Predictions of a model fitted to DFT for materials that may not exist (not simulated directly):

compound & space group & system & functional & remark & result \\
\hline
Ba2LaSnTe2 & P-3m1 & - & ML-DFT (r2SCAN) & - & bulk modulus B 34.8 GPa \\
calcium ruthenium nitride (Ca$_3$RuN$_3$) & Cmcm, #63 & neutral N-site vacancy, nitrogen-rich environment & ML-DFT (r2SCAN) & - & formation energy E$_f$ 2.03 eV \\
amorphous Ti61Al23H16 oxide & - & - & ML-r²SCAN with HSE06's shift & a learned potential made the glass; this method failed a lab check & predicted Tauc gap 4.08 eV \\
NpIrSn & P-62m & - & ML-DFT (r2SCAN) & - & G 53 GPa \\